Values estimated by a neural network for materials that may not exist

When HfY3Fe in Pm-3m is calculated with ML-r2SCAN, the spin polarization of the current is 3 %. We ran ML-r2SCAN+U on ScMn5Cu3Ag2O16 in #12 and found that its spin polarization of the current is 100 %. When In3NiPt2 intermetallic in #123 is calculated with ML-r2SCAN, the spin polarization of the current is 20 %. We ran ML-r2SCAN on YCo4Ag intermetallic in #187 and found that its spin polarization of the current is 56 %. We ran ML-r2SCAN on NbCu15Al4 intermetallic in #123 and found that its spin polarization of the current is -2 %. We ran ML-r2SCAN on Ca3La2Ni2 intermetallic in #12 and found that its spin polarization of the current is -1 %. When Hf6RuCl15 in Im-3m is calculated with ML-r2SCAN+rVV10, the spin polarization of the current is -95 %. When V3Te4Se2 in C2/m is calculated with ML-r2SCAN+rVV10, the spin polarization of the current is -23 %. When Mn3ScN (manganese scandium nitride) in #221 is calculated with ML-r2SCAN, the spin polarization of the current is 12 %. We ran ML-r2SCAN+rVV10 on LaEu11Ta6As12P in #38 and found that its spin polarization of the current is -15 %. We ran ML-r2SCAN on Sc4ZrCo5 intermetallic in #123 and found that its spin polarization of the current is 52 %. When Cr2SnS4 (chromium tin sulfide) in #227 is calculated with ML-r2SCAN+rVV10, the spin polarization of the current is 41 %.